Calculated results with some random noise added

monoclinic HfO2, magnesium atom occupying a hafnium site | approximate HSE06 (remark: the host may rearrange around Mg_Hf(+1)) | E_C − ε(+1/0): 5.03 eV
Al2O3 (R-3c), S migration by the vacancy mechanism, corundum, on O's site, paired with a vacancy of O, charge +2 | approximate r2SCAN | migration enthalpy (in all three dimensions): 2.07 eV